ML-r²SCAN gives Mg2S3Zn [Imm2, No. 44] (temperature: 300) a direction-averaged phonon thermal conductivity of the isotopically pure crystal at 300 K from the Boltzmann transport equation with r2SCAN of 17 W/m-K. ML-HSE06 with spin–orbit coupling gives GaAs0.875P0.125/Hg0.375Zn0.4375Cd0.1875S on InP(110) (remark: this method failed a lab check) a conduction band discontinuity ΔEc (positive if higher in Hg0.375Zn0.4375Cd0.1875S) of -0.3 eV. ML-r²SCAN gives the (111) surface of N4InAlTiW4O20 [P-1] an E_vac − E_VBM of 6.6 eV. ML-r²SCAN+rVV10 predicts that Ag2BaNd2S5SnTe2 [P-1, No. 2] (temperature: 300) has a direction-averaged phonon thermal conductivity of the isotopically pure crystal at 300 K from the Boltzmann transport equation with r2SCAN of 0.7 W/m-K. ML-r²SCAN predicts that the (100) face of calcium magnesium oxide [Fd-3m, No. 227] has an E_vac − E_VBM of 4.4 eV. ML-r²SCAN predicts that ZnNb6O16 [P1] has an E_form of -2.8 eV per atom. ML-r²SCAN gives Hf2SnZr [P4/mmm, No. 123] a plasma energy ħω_p of 3.9 eV. ML-r²SCAN+rVV10 gives P-6m2 MoP(10-10) on F-43m SiC(110) (remark: this method failed a lab check) a work of separation of 2.7 J m-2. ML-r²SCAN gives C2Nb3Si2 [I4/mmm, No. 139] an E_form of -0.4 eV per atom. ML-r²SCAN+rVV10 predicts that glassy Ti0.34Lu0.25Zr0.23Al0.18O1.785 (remark: a learned potential made the glass) has a density ρ of 5.7 g/cm^3. ML-r²SCAN+rVV10 with HSE06 band edges gives a hexagonal Al5C3N (0001)/β-NaN3 (11-20) heterostructure a valence band discontinuity ΔEv (positive if higher in Al5C3N) of 2.1 eV. ML-r²SCAN gives BBa2HN2 [Pnma, No. 62] a CBM effective mass of 1.2 mₑ. an ML model of a dielectric-dependent hybrid with spin–orbit coupling gives K0.5Ag0.5TaO3/YScO3 on SrTiO3(001) (remark: this method failed a lab check) a conduction band discontinuity ΔEc (positive if higher in YScO3) of 3.0 eV. ML-r²SCAN gives TiSi deposited on ZnSe (001) an areal energy density of the interface of 0.5 J m-2. an ML model of the study of a defect (r²SCAN+rVV10, against HSE06's band edges) gives Zr on S's site in C34H30N4S2 [P-1] (remark: further charges may be stable) a ΔHf of the defect at EF = E_VBM + Eg/2 in its most favorable growth limit of 4.6 eV. ML-r²SCAN+rVV10 gives the (10-11) face of F6Fr2Pt [P-3m1, No. 164] an E_vac − E_VBM of 6.3 eV. ML-r²SCAN with HSE06 band edges gives a Nb-for-Mo substitution in Mo3O10Sr [P21/c, No. 14] (in the growth that favours it most) (remark: further charges may be stable) a formation energy with the Fermi level at midgap of 2.1 eV. ML-r²SCAN+rVV10 predicts that P-4m2 AlGaAs2(100) [zincblende (110)] on Fm-3m Co2MnSi(110) (remark: this method failed a lab check) has a work of separation of 2.5 J m-2. ML-r²SCAN predicts that the neutral O vacancy in Ba2Nb2O5 [I4/mmm, No. 139] (O-rich) has a formation enthalpy of 6.1 eV. ML-r²SCAN gives the neutral Si vacancy in PtSi2Zr6 [P-62m, No. 189] (Si-rich) a formation enthalpy of 3.7 eV. ML-r²SCAN+rVV10 gives glassy In0.69W0.31O1.97 (remark: a learned potential made the glass) an energy of formation of -2.0 eV per atom. ML-r²SCAN with HSE06 band edges gives Al vacancy in NaCuAl2O4 [P-6m2] (in the growth that favours it most) (remark: further charges may be stable) a formation energy with the Fermi level at midgap of 1.4 eV. ML-r²SCAN gives CuLa2O12Te4 [P21/c, No. 14] a hole effective mass of 18 mₑ. ML-r²SCAN with HSE06 band edges gives YPt3 deposited on SiGe (110) (remark: this method failed a lab check) a ΦBn of 0.8 eV.